{"formula": "ScCu4Al8", "sg": "I4/mmm", "case": "(103) surface", "xc": "ML-RPBE", "adsorption energy of H by RPBE [eV]": -0.26}
{"formula": "Ir₂CrO₇(001) slab", "sg": "P4/nmm", "xc": "ML-RPBE", "adsorption energy of H by RPBE [eV]": -1.19}
{"formula": "OsIr₃ZnVMg₈Y₁₈(010) slab", "sg": "Cmmm", "xc": "ML-DFT (r2SCAN)", "adsorption energy of NH3 by r2SCAN [eV]": -0.96}
{"formula": "SnZr2O6", "sg": "C2/m", "case": "(10-1) surface", "xc": "an ML model of the study of adsorption in HSE06+D4 (starting from r²SCAN's structures)", "adsorption energy of OH by HSE06+D4 [eV]": 1.44}
{"formula": "Cs3BO3", "sg": "Pbam", "case": "(100) surface", "xc": "an ML model of the study of adsorption in HSE06 (starting from r²SCAN's structures)", "adsorption energy of H by HSE06 [eV]": 0.02}
{"formula": "PtBa₂Ge(101̄) slab", "sg": "P2₁/m", "xc": "ML-DFT (r2SCAN)", "adsorption energy of CO by r2SCAN [eV]": -1.78}
{"formula": "PtCr(101) slab", "sg": "P4/mmm", "xc": "ML-DFT (r2SCAN)", "adsorption energy of O by r2SCAN [eV]": -1.10}
{"formula": "Ni5Pt7", "sg": "R3m", "case": "(11-20) surface", "xc": "ML-RPBE", "adsorption energy of N by RPBE [eV]": 0.13}
{"formula": "SnZnAs₂(110) slab", "sg": "I4̄2d", "xc": "ML-RPBE", "adsorption energy of N by RPBE [eV]": 1.60}
{"formula": "Pt₂PdSc₃(100) slab", "sg": "P4/mmm", "xc": "ML-RPBE", "adsorption energy of OH by RPBE [eV]": -1.82}
{"formula": "Ru₂Mo(001) slab", "sg": "Cmcm", "xc": "ML-RPBE", "adsorption energy of CO by RPBE [eV]": -1.64}
{"formula": "GaSb", "sg": "Pcca", "case": "(001) surface", "xc": "ML-RPBE", "adsorption energy of OH by RPBE [eV]": 0.29}
{"formula": "VLaO₄(010) slab", "sg": "Pnna", "xc": "ML-RPBE", "adsorption energy of O by RPBE [eV]": 3.20}
{"formula": "LuLaS₃(201) slab", "sg": "Pnma", "xc": "an ML model of the study of adsorption in HSE06+D4 (starting from r²SCAN's structures)", "adsorption energy of H by HSE06+D4 [eV]": 0.62}
{"formula": "Y2MnPdC", "sg": "P4/mmm", "case": "(102) surface", "xc": "ML-RPBE", "adsorption energy of H by RPBE [eV]": -0.70}
{"formula": "Hf4NiGa", "sg": "P4/mcc", "case": "(211) surface", "xc": "ML-DFT (r2SCAN)", "adsorption energy of H by r2SCAN [eV]": -1.20}